## ZnIr<sub>3</sub>B<sub>2</sub> (Pmma, orthorhombic)
ML-DFT-r2SCAN results
plasma frequency: 5.04 eV

## AuMn<sub>2</sub>La<sub>2</sub> (P4/mbm, tetragonal)
ML-DFT-r2SCAN results
plasma frequency: 2.60 eV

## Zn<sub>6</sub>Ni<sub>6</sub>Mg (P-6m2, hexagonal)
ML-DFT-r2SCAN results
plasma frequency: 4.69 eV

## Si<sub>2</sub>MoRu (P2/m, monoclinic)
ML-DFT-r2SCAN results
plasma energy ħω_p (r2SCAN): 4.03 eV

## CoY<sub>4</sub>Sb<sub>3</sub> (R-3m, rhombohedral)
ML-DFT-r2SCAN results
plasma frequency: 1.57 eV

## Tm<sub>3</sub>Os<sub>2</sub>Ge<sub>3</sub> (Cmcm, orthorhombic)
ML-DFT-r2SCAN results
plasma frequency: 2.32 eV

## EuScGe (I4/mmm)
ML-DFT-r2SCAN results
plasma frequency: 1.21 eV

## Ga7AgPt7Au (Pm)
ML-r2SCAN+rVV10, from the Fermi surface results
mean intraband plasma frequency: 5.16 eV

## Mo<sub>2</sub>Ta<sub>2</sub>Ga (C2/m, monoclinic)
ML-DFT-r2SCAN results
plasma frequency: 3.96 eV

## Zn<sub>8</sub>AlTi<sub>5</sub>Hf<sub>2</sub> (Cmm2, orthorhombic)
ML-DFT-r2SCAN results
plasma frequency: 2.36 eV

## Sr2AgGaSe5 (Cmc21)
ML-r2SCAN+rVV10 results
plasma frequency: 1.44 eV

## WPd6In5 (Cmmm)
ML-DFT-r2SCAN results
plasma frequency: 3.86 eV

## SnPt<sub>2</sub>La<sub>2</sub> (P4/mbm, tetragonal)
ML-DFT-r2SCAN results
plasma frequency: 3.89 eV

## Rh<sub>6</sub>NiCa<sub>2</sub> (Immm, orthorhombic)
ML-DFT-r2SCAN results
plasma frequency: 3.70 eV

## Au<sub>2</sub>Pb<sub>2</sub>Ba<sub>2</sub>Br (P1, triclinic)
ML-r2SCAN+rVV10, from the Fermi surface results
mean intraband plasma frequency: 2.26 eV

## Ti5Tc10SnSb6F2 (P4mm)
ML-DFT-r2SCAN results
plasma frequency: 2.11 eV